TiFe2Si2 in P2/m
functional: ML-r2SCAN
longitudinal sound speed: 7.38 km/s

Sc4Ir2CO in P-3m1
functional: ML-r2SCAN
longitudinal sound speed: 5.63 km/s

BaTiAu2Ga2 in R3
functional: ML-r2SCAN
longitudinal sound speed: 3.65 km/s

Sr6MgAg in R32
functional: ML-r2SCAN
longitudinal sound speed: 2.90 km/s

Ta2Zn6Ge3 in P-62m
functional: ML-r2SCAN
longitudinal sound speed: 4.53 km/s

Sn6AgGa5 in Cmmm
functional: ML-r2SCAN
longitudinal sound speed: 3.20 km/s

MgPdAuRu in F-43m
functional: ML-r2SCAN
longitudinal sound speed: 4.44 km/s

Hf5Mg5Sc5Ir2Pt3 in P4mm
functional: ML-r2SCAN
longitudinal sound speed: 4.12 km/s

La18Bi8Te2S3N8 in C2/m
functional: ML-r²SCAN+rVV10
longitudinal sound speed: 3.62 km/s

Y12Mg3Zn9Sb16 in P63/m
functional: ML-r2SCAN
longitudinal sound speed: 4.31 km/s

TiZnGe in I4/mmm
functional: ML-r2SCAN
longitudinal sound speed: 5.46 km/s

GaBa2InB in P4/mmm
functional: ML-r2SCAN
longitudinal sound speed: 3.44 km/s